Surrogate-model predictions for known or invented materials (not first-principles results):

AuPb2 on CdSe(0001) was studied in ML-r2SCAN, where its interface energy equals 0.24 J/m².
Within ML-r2SCAN, Zr2Si in contact with Ga2AsSb (110) is found to have an interface energy of 0.45 J/m².
BeAu in contact with Si (001), with interfacial Ir was studied in ML-r2SCAN, where its interface energy equals 0.52 J/m².
Within ML-r2SCAN, TiFe2Ga in contact with GaSb (110) is found to have an interface energy of 0.96 J/m².
Within ML-r2SCAN, VAu2 in contact with CdSe (000-1) is found to have an interface energy of 0.58 J/m².
Within ML-r2SCAN, Cr on β-Ga2O3(100) is found to have an interface energy of 1.27 J/m².
Within ML-r2SCAN, NbIr3 in contact with H-terminated diamond (110) is found to have an interface energy of 1.92 J/m².
Within ML-r2SCAN, Pd2Ge in contact with GaN (10-10) is found to have an interface energy of 1.85 J/m².
PtSi in contact with 4H-SiC (0001) was studied in ML-r2SCAN, where its interface energy equals 1.35 J/m².
Within ML-r2SCAN, Zr3Cu4Si2 in contact with AlN (10-10) is found to have an interface energy of 1.83 J/m².
YIr in contact with Si (001), with interfacial Ca was studied in ML-r2SCAN, where its interface energy equals -0.24 J/m².
TiSi in contact with AlN (000-1) was studied in ML-r2SCAN, where its interface energy equals 2.26 J/m².
TiPt3 in contact with Si (001), with interfacial Ca was studied in ML-r2SCAN, where its interface energy equals -0.22 J/m².
Within ML-r2SCAN, LaCu2 in contact with BAs (001) is found to have an interface energy of -0.84 J/m².
Within ML-r2SCAN, Zr5Ge3 in contact with N-terminated diamond (001) is found to have an interface energy of 1.99 J/m².
Mo2C in contact with Si (001), with interfacial Ca was studied in ML-r2SCAN, where its interface energy equals 1.00 J/m².
Within ML-r2SCAN, Pd2As in contact with Si (110), with interfacial P is found to have an interface energy of -0.15 J/m².
TiB2 in contact with InGaP2 (110) was studied in ML-r2SCAN, where its interface energy equals 1.93 J/m².
Within ML-r2SCAN, Hf2Pd on GaN(10-10) is found to have an interface energy of -0.54 J/m².
Cu2As in contact with Ge (001) was studied in ML-r2SCAN, where its interface energy equals 0.46 J/m².
ScIr2 on AlAs(110) was studied in ML-r2SCAN, where its interface energy equals 0.47 J/m².
Within ML-r2SCAN, Zn on AlGaN2(10-10) is found to have an interface energy of 1.40 J/m².
Within ML-r2SCAN, VPd2 on O-terminated diamond(111) is found to have an interface energy of -4.19 J/m².
Within ML-r2SCAN, V2C on GaAs(001) is found to have an interface energy of 1.51 J/m².